Machine-learning estimates, not calculations

RhF$_{3}$(10$\bar{1}$4) (R$\bar{3}$c) deposited on NaH(100) (Fm$\bar{3}$m) was studied in ML-estimated r2SCAN+rVV10, where its W$_{sep}$ equals 3.07 J m-2.

Within ML-estimated r2SCAN+rVV10, PrH$_{2}$(110) (Fm$\bar{3}$m) deposited on VRh$_{3}$(100) (Pm$\bar{3}$m) is found to have a W$_{sep}$ of 2.97 J m-2.

Within ML-estimated r2SCAN+rVV10, YSi$_{2}$(11$\bar{2}$0) (P6/mmm) deposited on YGa$_{2}$(10$\bar{1}$1) (P6/mmm) is found to have a W$_{sep}$ of 1.66 J m-2.

Within ML-estimated r2SCAN+rVV10, NdSe(100) (Fm$\bar{3}$m) deposited on ScGe(111) (Cmcm) is found to have a W$_{sep}$ of 1.32 J m-2.

SrSnO$_{3}$(010) (Pnma) deposited on WSe$_{2}$(0001) (P6$_{3}$/mmc) was studied in ML-estimated r2SCAN+rVV10, where its W$_{sep}$ equals 0.48 J m-2.

Within ML-estimated r2SCAN+rVV10, Pnma SrZrO3(010) on Pnma SrHfO3(010) is found to have a W$_{sep}$ of 3 J m-2.

Within ML-estimated r2SCAN+rVV10, Pt(110) (Fm$\bar{3}$m) deposited on YNi$_{2}$(110) (Fd$\bar{3}$m) is found to have a W$_{sep}$ of 5.03 J m-2.

TaB(001) (Cmcm) deposited on SrPd$_{2}$(110) (Fd$\bar{3}$m) was studied in ML-estimated r2SCAN+rVV10, where its W$_{sep}$ equals 3.51 J m-2.

Within ML-estimated r2SCAN+rVV10, W(110) (Im$\bar{3}$m) deposited on ZrO$_{2}$(110) (P2$_{1}$/c) (remark: this method failed a lab check: work of separation) is found to have a W$_{sep}$ of 1.97 J m-2.

Within ML-estimated r2SCAN+rVV10, HoTe(100) (Fm$\bar{3}$m) deposited on Ga$_{2}$O$_{3}$(100) (C2/m) (remark: this method failed a lab check: work of separation) is found to have a W$_{sep}$ of 0.84 J m-2.

Within ML-estimated r2SCAN+rVV10, PtCoO$_{2}$(11$\bar{2}$0) (R$\bar{3}$m) deposited on RbO(013) (Immm) (remark: this method failed a lab check: work of separation) is found to have a W$_{sep}$ of 0.42 J m-2.

TiC(100) (Fm$\bar{3}$m) deposited on FeCo(110) (Pm$\bar{3}$m) was studied in ML-estimated r2SCAN+rVV10, where its W$_{sep}$ equals 3.51 J m-2.

Within ML-estimated r2SCAN+rVV10, NdZn(110) (Pm$\bar{3}$m) deposited on NiSi$_{3}$P$_{4}$(102) (I$\bar{4}$2m) (remark: this method failed a lab check: work of separation) is found to have a W$_{sep}$ of 2.09 J m-2.

RuTe$_{2}$(111) (Pa$\bar{3}$) deposited on Bi$_{2}$Te$_{3}$(0001) (R$\bar{3}$m) was studied in ML-estimated r2SCAN+rVV10, where its W$_{sep}$ equals 0.41 J m-2.

NbN(10$\bar{1}$0) (P$\bar{6}$m2) deposited on MoSi$_{2}$(101) (I4/mmm) was studied in ML-estimated r2SCAN+rVV10, where its W$_{sep}$ equals 2.54 J m-2.

Nb$_{4}$O$_{5}$(101) (P4$_{2}$/nmc) deposited on ScTe(10$\bar{1}$0) (P6$_{3}$/mmc) was studied in ML-estimated r2SCAN+rVV10, where its W$_{sep}$ equals 1.16 J m-2.

Within ML-estimated r2SCAN+rVV10, I4/mcm Cr5B3(001) on Pm-3m Ba3SnO(100) is found to have a W$_{sep}$ of 2.26 J m-2.

TiN(100) (Fm$\bar{3}$m) deposited on RbHoSe$_{2}$(0001) (R$\bar{3}$m) was studied in ML-estimated r2SCAN+rVV10 (remark: this method failed a lab check: work of separation), where its W$_{sep}$ equals 0.24 J m-2.

Within ML-estimated r2SCAN+rVV10, NbN(10$\bar{1}$0) (P$\bar{6}$m2) deposited on Co$_{2}$MnAl(100) (Fm$\bar{3}$m) is found to have a W$_{sep}$ of 4.04 J m-2.

ThRh$_{3}$(100) (Pm$\bar{3}$m) deposited on MgSb$_{2}$O$_{6}$(100) (P4$_{2}$/mnm) was studied in ML-estimated r2SCAN+rVV10 (remark: this method failed a lab check: work of separation), where its W$_{sep}$ equals 2.91 J m-2.

P63/mmc BN(0001) on P-3m1 BaMg2As2(0001) was studied in ML-estimated r2SCAN+rVV10, where its W$_{sep}$ equals 0.32 J m-2.

Within ML-estimated r2SCAN+rVV10, Ta(100) (Im$\bar{3}$m) deposited on Mg$_{3}$P$_{2}$(100) (Ia$\bar{3}$) (remark: this method failed a lab check: work of separation) is found to have a W$_{sep}$ of 2.61 J m-2.

Hf$_{3}$Te$_{2}$(001) (I4/mmm) deposited on Cr(100) (Im$\bar{3}$m) was studied in ML-estimated r2SCAN+rVV10, where its W$_{sep}$ equals 1.01 J m-2.

Within ML-estimated r2SCAN+rVV10, TiSi$_{2}$(111) (Fddd) deposited on Zr$_{2}$Si(001) (I4/mcm) is found to have a W$_{sep}$ of 3.68 J m-2.

Within ML-estimated r2SCAN+rVV10, Ir(110) (Fm$\bar{3}$m) deposited on ScAl$_{3}$(100) (Pm$\bar{3}$m) is found to have a W$_{sep}$ of 5.42 J m-2.

Cmcm TaB(111) on P-62m NaO(10-10) was studied in ML-estimated r2SCAN+rVV10 (remark: this method failed a lab check: work of separation), where its W$_{sep}$ equals 2.93 J m-2.

BeS(111)A (F$\bar{4}$3m) deposited on CaF$_{2}$(111) (Fm$\bar{3}$m) was studied in ML-estimated r2SCAN+rVV10, where its W$_{sep}$ equals 0.76 J m-2.

Within ML-estimated r2SCAN+rVV10, SrTiO$_{3}$(110) (Pm$\bar{3}$m) deposited on Ga$_{2}$Se$_{3}$(010) (Cc) is found to have a W$_{sep}$ of 1.02 J m-2.

SiTe$_{2}$(0001) (P$\bar{3}$m1) deposited on FePt(100) (P4/mmm) was studied in ML-estimated r2SCAN+rVV10, where its W$_{sep}$ equals 2.23 J m-2.

Within ML-estimated r2SCAN+rVV10, CuAlS$_{2}$(110) (I$\bar{4}$2d) deposited on Lu$_{2}$O$_{3}$(110) (Ia$\bar{3}$) is found to have a W$_{sep}$ of 1.82 J m-2.

SrTl(100) (Pm$\bar{3}$m) deposited on LiF(100) (Fm$\bar{3}$m) was studied in ML-estimated r2SCAN+rVV10 (remark: this method failed a lab check: work of separation), where its W$_{sep}$ equals 0.45 J m-2.

Within ML-estimated r2SCAN+rVV10, Pb(110) (Fm$\bar{3}$m) deposited on Ni$_{3}$Sn$_{4}$(100) (C2/m) is found to have a W$_{sep}$ of 2 J m-2.